# Properties predicted by machine learning for real and hypothetical materials (not simulated directly)

| formula | symmetry | system | method | energy to exchange two nearby atoms [eV] |
|---|---|---|---|---|
| Cr2VGa | No. 225 | paired Ga-on-V and V-on-Ga antisites, charge: 0 | ML-r²SCAN | 0.45 |
| UCrB4 | Pbam | B and Cr on each other's sites, charge: 0 | ML-r²SCAN | 4.47 |
| Hf3Ag4 | No. 148 | paired Ag-on-Hf and Hf-on-Ag antisites, charge: 0 | ML-r²SCAN | 1.19 |
| LaGeBO5 | No. 144 | paired B-on-Ge and Ge-on-B antisites, charge: 0 | ML-r²SCAN | 1.27 |
| SrNi2OsO8 | No. 15 | paired Os-on-Ni and Ni-on-Os antisites, charge: 0 | ML-r²SCAN | 1.94 |
| TiReB | No. 189 | paired Ti-on-Re and Re-on-Ti antisites, charge: 0 | ML-r²SCAN | 1.13 |
| CaTh(PO4)2 | No. 7 | paired Ca-on-P and P-on-Ca antisites, charge: 0 | ML-r²SCAN | 5.10 |
| CaScMgPt2 | I-4m2 | Sc and Pt on each other's sites, charge: 0 | ML-r²SCAN | 2.69 |
| Sc2AsSe | No. 141 | paired Sc-on-As and As-on-Sc antisites, charge: 0 | ML-r²SCAN | 6.87 |
| PdBi6Se9 | C2/m | Pd and Bi on each other's sites, charge: 0 | ML-r2SCAN+rVV10 | 1.10 |
| AgPS2 | No. 122 | paired P-on-Ag and Ag-on-P antisites, charge: 0 | ML-r²SCAN | 2.38 |
| MgAl3 | No. 166 | paired Al-on-Mg and Mg-on-Al antisites, charge: 0 | ML-r²SCAN | 0.55 |
| Fe3Ir | No. 225 | paired Fe-on-Ir and Ir-on-Fe antisites, charge: 0 | ML-r²SCAN | 0.25 |
| Ni4Rh7Ge6 | No. 229 | paired Ge-on-Rh and Rh-on-Ge antisites, charge: 0 | ML-r²SCAN | 1.85 |
| La2IrPtZn | No. 129 | paired Zn-on-La and La-on-Zn antisites, charge: 0 | ML-r²SCAN | 2.30 |
| PdMnSn | No. 189 | paired Mn-on-Pd and Pd-on-Mn antisites, charge: 0 | ML-r²SCAN | 0.50 |